| Compound | Space group | Case | Functional | Work function [eV] |
|---|---|---|---|---|
| BaSrZn$_{2}$(112) slab | Pmc2$_{1}$, #26 | - | ML-DFT-r2SCAN | 2.56 |
| Ba$_{2}$YB$_{18}$(112) slab | P4/mmm, #123 | - | ML-DFT-r2SCAN | 3.86 |
| Al3Pd2Se4 | I212121 | (013) surface | ML-r²SCAN+rVV10 | 5.03 |
| Ta2LiB3 | Immm | (100) surface | ML-DFT-r2SCAN | 3.78 |
| Mo$_{3}$Se(110) slab | Pm-3n, #223 | - | ML-r²SCAN+rVV10 | 4.32 |
| MgMnGa$_{2}$(112) slab | Cmcm, #63 | - | ML-DFT-r2SCAN | 4.11 |
| Ce2Rh4Pt2C | P4/mmm | (100) surface | ML-DFT-r2SCAN | 3.92 |
| Ta4GaN3 | C2/m | (31-1) surface | ML-DFT-r2SCAN | 3.55 |
| Ce$_{4}$Si$_{3}$(010) slab | P-1, #2 | - | ML-DFT-r2SCAN | 2.72 |
| MgZnSi(010) slab | Cmmm, #65 | - | ML-DFT-PBEsol | 3.86 |
| Ti$_{2}$Ru$_{3}$Sb(10-12) slab | P-3m1, #164 | - | ML-DFT-r2SCAN | 4.32 |
| InMn$_{8}$(11-3) slab | C2/m, #12 | - | ML-DFT-r2SCAN | 4.19 |